## BaBiVO5 (space group P-1, #2)
ML-r²SCAN results
E_f: -2.49 eV/atom